Estimates for ideal, clean interfaces

Task: estimate the ML-estimated r2SCAN+rVV10 result for Pnma IrSi(011) on P4/mmm FePd(101).
Answer: work of interfacial separation 3.11 J/m²